To the reader: each result here is what a machine-learned model estimates the named functional would give, not a calculation or measurement. Some random noise has been added.

Applied to silicon with an interstitial Fe atom sitting right next to a single H interstitial, ML-predicted HSE06 gives the association energy (energy released on pairing, with all species neutral) as about 1.89 eV.
ML-predicted r2SCAN | Be occupying one Ge site at the boundary between Ge(111) and a film of VSi2 (remark: an idealized interface) | dopant segregation energy (positive if the dopant prefers the semiconductor interior to every interface site) | -0.8 eV
Here the segregation energy (best interface site versus semiconductor bulk, negative values favour pile-up) for the Ta_i defect at the boundary between Si(110) and a film of ZrB12 (remark: an idealized interface) is given by ML-predicted r2SCAN as -2.4 eV.
Density functional theory with ML-predicted HSE06 puts the neutral-pair binding energy (positive when the pair is more stable than its separate neutral parts) for a complex of substitutional Sr on the Ti site and a single H interstitial at nearest-neighbour separation in anatase TiO2 at 3.56 eV.
With exchange and correlation described by ML-predicted HSE06, the pair binding energy (energy of the isolated neutral defects minus that of the neutral pair) for substitutional Mg and substitutional Se on neighbouring sites in silicon is 3.3 eV.
With ML-predicted HSE06, the binding energy (cost of moving the two defects far apart, all species neutral) for Zr on a host lattice site as a nearest neighbour of Sn at a site normally held by Si in Si (Fd-3m) is about 0.9 eV.
ML-predicted r2SCAN predicts the separation energy per unit area (after relaxation, impurity kept on the side that minimizes the energy) for Al3Sc(111) bonded to molybdenum disilicide-type WSi2(001) with F at a coverage of 1/3 ML in between (remark: not checked against measurements) to be about 0.7 J/m2.
With ML-predicted HSE06, the pair binding energy (energy of the isolated neutral defects minus that of the neutral pair) for a single N atom replacing As in the first coordination shell of the Se-on-As substitution in zinc-blende BAs is about 1.5 eV.
Based on ML-predicted HSE06, the attachment energy (one extra neutral interstitial joining a neutral cluster, positive if bound) for one N atom in an interstitial position held at a vacant site bordered by two Al in substitutional positions in Si is estimated at about 4.44 eV.
Note that the ML-predicted r2SCAN work of separation after relaxation for the CuPd(110)/β-YF3-type YF3(001) stack with Mg impurities at 6.9e14 cm⁻² between the layers (remark: not checked against measurements) is 1.4 J/m2.
The short answer is that the ML-predicted HSE06 defect binding energy (pair and separate parts all uncharged, positive means bound) for a single O atom replacing C and Bi on the C sublattice on neighbouring sites in C (Fd-3m) is 2.6 eV.
We consider an interface between HfSi2 and Ge(001) containing interstitial Pd (remark: an idealized interface), for which the ML-predicted r2SCAN minimum segregation energy (interface minus semiconductor interior, at the most favourable site) is -2.3 eV.
For the Sn(100)/MoO2(-101) (tugarinovite structure) stack with 2/3 ML of C between the layers (remark: this method has passed no lab check, and failed one on pairs that react), ML-predicted r2SCAN+rVV10 gives the relaxed work of adhesion as about 0.7 J/m².
Here the segregation energy per atom (most stable interface position minus a position inside the semiconductor) for the Be5Au/Si(001) interface with substitutional Mg on the Si site (remark: an idealized interface) is given by ML-predicted r2SCAN as about -2.5 eV.
This section concerns the dopant-decorated vacancy Sn4V in Si (Fd-3m) with the Al interstitial attached, whose capture energy (drop in energy on adding one neutral interstitial to the neutral cluster) in ML-predicted HSE06 is 2.24 eV.
In the case of the nearest-neighbour configuration of a single F interstitial and Cr at a site normally held by Ge in Ge (Fd-3m), the binding energy (drop in energy from two distant neutral defects to one neutral pair) from ML-predicted HSE06 is about 1.8 eV.
Note on Sn(100)/Mo2N(101) (anti-anatase structure) with 7.9e14 atoms/cm² of Cl between film and substrate (remark: this method has passed no lab check, and failed one on pairs that react): relaxed work of separation (impurity left on the energetically preferred surface) with ML-predicted r2SCAN+rVV10 is 0.4 J/m².
